Ac2GaN3 (Cmc21) (at 300 K) was studied in ML-r2SCAN+rVV10, where its κ_L (isotopically pure) equals 4.0 W/(m K).

Nb on Sb's site in AgSbS2 (P2/c) (in the growth that favours it most) was studied in ML-r2SCAN+rVV10 with HSE06 band edges (remark: further charges may be stable), where its formation energy with the Fermi level at midgap equals 1.89 eV.

the interface between ZrBi and 3C-SiC(100) was studied in ML-r2SCAN with HSE06 band edges (remark: this method failed a lab check), where its φ_Bn equals 0.32 eV.

Within ML-r2SCAN with HSE06's shift, amorphous Hf62Al38 oxynitride with 50% N (remark: a learned potential made the glass; this method failed a lab check) is found to have a predicted E_Tauc of 3.52 eV.

Within ML-r2SCAN+D3, amorphous Sb13As8Te79 (remark: a learned potential made the glass) is found to have a predicted E_gap (excl. tail states) of 0.85 eV.

Within ML-BEEF-vdW, on RPBE's structures, the (10-14) surface of RhIn(BO3)2 (R-3) is found to have an energy of adsorption E_ad of hydrogen at the BEEF-vdW level of -0.87 eV.

The (100) surface of TaNb11 (Immm) was studied in ML-r²SCAN, where its surface energy equals 2.29 J/m^2.

A (111) slab of iridium tin antimonide IrSnSb (F-43m) was studied in ML-RPBE, where its RPBE adsorption energy of OH equals 0.26 eV.